Machine-learning estimates, not calculations

Q: What does ML-r2SCAN+rVV10 give for the interface between Sr (001) and TiSi₂ (010) (C49 type) (remark: this method has passed no lab check, and failed one on pairs that react)?
A: The W_sep is 1.7 J m⁻².

Task: estimate the ML-r2SCAN+rVV10 result for a cubic Bi₄Si₃O₁₂ (100)/tetragonal PtS (101) junction.
Answer: W_sep 0.5 J m⁻²

Q: What does ML-r2SCAN+rVV10 give for an orthorhombic Nb₃B₄ (001)/cubic Ta₃Al₂C (100) junction?
A: The W_sep is 5.3 J m⁻².

Q: What does ML-r2SCAN+rVV10 give for a hexagonal LiO (112̄0)/orthorhombic MoO₃ (100) junction?
A: The W_sep is 0.7 J m⁻².

Q: What does ML-r2SCAN+rVV10 give for a CsCl-type YbIn (111)/rhombohedral PtTe (0001) junction?
A: The W_sep is 1.4 J m⁻².

Task: estimate the ML-r2SCAN+rVV10 result for I4/mcm TlInSe2(110) on P-3m1 SrMg2Sb2(0001).
Answer: W_sep 0.7 J m⁻²

Q: What does ML-r2SCAN+rVV10 give for Sn(100) on SrF2(110) (fluorite structure) (remark: this method failed a lab check: a work of adhesion's change between two substrates)?
A: The W_sep is 0.3 J m⁻².

Task: estimate the ML-r2SCAN+rVV10 result for a fcc Co (111)/tetragonal Ta₂Si (211) junction.
Answer: W_sep 4.5 J m⁻²

Q: What does ML-r2SCAN+rVV10 give for a rock-salt InTe (111)/cubic LuMg (110) junction?
A: The W_sep is 2 J m⁻².

Q: What does ML-r2SCAN+rVV10 give for a B2 TbMg (110)/β-Mg₂Si (110) junction (remark: this method failed a lab check: work of separation)?
A: The W_sep is 1.5 J m⁻².

Task: estimate the ML-r2SCAN+rVV10 result for Fm-3m LaH2(111) on Pmn21 Ag3PSe4(010) (remark: this method failed a lab check: work of separation).
Answer: W_sep 1.9 J m⁻²

Q: What does ML-r2SCAN+rVV10 give for a cubic V₃Si (111)/hexagonal LaCu₂ (101̄0) junction?
A: The W_sep is 3.5 J m⁻².

Task: estimate the ML-r2SCAN+rVV10 result for an orthorhombic V₆Si₅ (110)/bcc Li (110) junction.
Answer: W_sep 2.2 J m⁻²

Task: estimate the ML-r2SCAN+rVV10 result for a cubic TiRu (100)/6H SiC (101̄0) junction (remark: this method failed a lab check: work of separation).
Answer: W_sep 5.2 J m⁻²

Task: estimate the ML-r2SCAN+rVV10 result for the interface between Pb (111) and TaN-terminated ε-Fe2N-structured Ta₂N (101̄1) (remark: this method has passed no lab check, and failed one on pairs that react).
Answer: W_sep 1.6 J m⁻²

Task: estimate the ML-r2SCAN+rVV10 result for P63/mcm Ta5N6(0001) on P-62m TaN(10-10).
Answer: W_sep 3.5 J m⁻²